Approximate values from a learned model for possibly hypothetical materials

We ran an ML model of a dielectric-dependent hybrid + SOC on a KNb0.75Sb0.25O3/Sr0.5Pb0.5TiO3 heterostructure, coherently strained to (001)-oriented BiInO3 (remark: this method failed a lab check) and found that its conduction band offset ΔEc (positive if lower in KNb0.75Sb0.25O3) is 0.42 eV.
When a PbHfO3/BiInO3 heterostructure, coherently strained to (001)-oriented Sr0.5Pb0.5HfO3 is calculated with an ML model of a dielectric-dependent hybrid + SOC (remark: this method failed a lab check), the conduction band offset ΔEc (positive if lower in PbHfO3) is -0.04 eV.
When a PbZrO3/KTaO3 heterostructure, coherently strained to (001)-oriented SrTiO3 is calculated with an ML model of a dielectric-dependent hybrid + SOC (remark: this method failed a lab check), the conduction band offset ΔEc (positive if lower in PbZrO3) is -0.49 eV.
We ran an ML model of a dielectric-dependent hybrid + SOC on a PbTiO3/AgSbO3 heterostructure, coherently strained to (001)-oriented NdGaO3 (remark: this method failed a lab check) and found that its conduction band offset ΔEc (positive if lower in PbTiO3) is -1.90 eV.
We ran an ML model of a dielectric-dependent hybrid + SOC on a LaLuO3/Ba0.5Ca0.5HfO3 heterostructure, coherently strained to (001)-oriented YScO3 (remark: this method failed a lab check) and found that its conduction band offset ΔEc (positive if lower in LaLuO3) is -1.52 eV.
When a β-(Al0.75Ga0.25)2O3/β-(In0.125Ga0.875)2O3 heterostructure, coherently strained to (001)-oriented β-Al2O3 is calculated with an ML model of a dielectric-dependent hybrid + SOC (remark: this method failed a lab check), the conduction band offset ΔEc (positive if lower in β-Al1.5Ga0.5O3) is -1.67 eV.
When a β-(Al0.75In0.25)2O3/β-Al0.75In0.25GaO3 heterostructure, coherently strained to (001)-oriented β-Al0.75In0.5Ga0.75O3 is calculated with an ML model of a dielectric-dependent hybrid + SOC (remark: this method failed a lab check), the conduction band offset ΔEc (positive if lower in β-Al1.5In0.5O3) is -0.38 eV.
When AgTaO3/LaAl0.25Sc0.75O3 on KTaO3(001) is calculated with an ML model of a dielectric-dependent hybrid + SOC (remark: this method failed a lab check), the conduction band offset ΔEc (positive if lower in AgTaO3) is 2.48 eV.